| compound | symmetry | case | theory | remark | result |
|---|---|---|---|---|---|
| orthorhombic ordered Hg₀.₂₅Zn₀.₇₅Se | Pmn2₁, #31 | lithium at the mercury position | ML-DD-RSH-CAM | further charges may be stable | trap level E_t − E_v (1-/0) 0.08 eV |
| Tl3Ta on amorphous HfO2 | - | - | ML-r2SCAN | a learned potential made the glass; this method failed a lab check | effective work function of the metal on the dielectric 3.87 eV |
| (SiO₂)₀.₄₈(HfO₂)₀.₄₄(GeO₂)₀.₀₈ glass | - | - | ML-r2SCAN+rVV10 | a learned potential made the glass | modulus of elasticity 85 GPa |
| non-crystalline Pt₅₈Zr₃₇B₅ | - | - | ML-r2SCAN | a learned potential made the glass | gravimetric density 12.60 g/cm³ |